Surrogate-model predictions

We ran surrogate r2SCAN+rVV10 on Ni(001)/CdF2(110) (fluorite type) (remark: this method failed a lab check: a work of adhesion's change between two substrates) and found that its work of separation is 1.36 J/m². When I4/mcm Ir3Si(101)/Im-3m W(100) is calculated with surrogate r2SCAN+rVV10, the work of separation is 5.7 J/m².